* amorphous Hf70Lu22Zr8 oxynitride with 50% N: ML-r²SCAN with HSE06's shift (remark: a learned potential made the glass; this method failed a lab check) predicted Tauc gap 3.2 eV
* SrAu4Ga2Al (R-3m), migration of the Ga vacancy, path: the easiest: ML-r²SCAN on a learned potential's paths migration barrier 0.9 eV
* RbTlBr4 (P321): ML-r²SCAN and r²SCAN+rVV10 electronic permittivity 3.5
* a-(SiO2)0.551(Na2O)0.198(SrO)0.251: ML-r²SCAN with HSE06's shift (remark: a learned potential made the glass; this method failed a lab check) predicted Tauc gap 5.4 eV
* ZnW2O7 (Pa-3): ML-r²SCAN shear modulus 17 GPa
* In3V on top of HfSiO4: ML-r²SCAN (remark: a learned potential made the glass; this method failed a lab check) effective work function 4.2 eV
* Tl2MgCl4(001) surface (I4/mmm): ML-r²SCAN+rVV10 ionization energy 6.3 eV
* junction between β-Al0.5In0.25Ga1.25O3 and β-Al1.5In0.25Ga0.25O3, pseudomorphic on β-Al1.5Ga0.5O3(−201): an ML model of a dielectric-dependent hybrid+SOC (remark: this method failed a lab check) electron barrier from the first layer into the second 0.8 eV
* Y5Si3Ni2Ge (Fmm2): ML-DFT-LDA predicted band gap 0.0 eV
* film of ErSb(100) on triclinic HfZrO4(101) [baddeleyite (-101)]: ML-r²SCAN+rVV10 with HSE06 band edges (remark: this method failed a lab check; 4f levels left out) electron barrier 1.2 eV
* Y3LaTe2(011) surface (Immm): ML-r²SCAN work function 2.9 eV
* Ca2AsI(10-14)/La2Zr2O7(110) stack: ML-r²SCAN+rVV10 with HSE06 band edges valence offset (film less substrate) 3.2 eV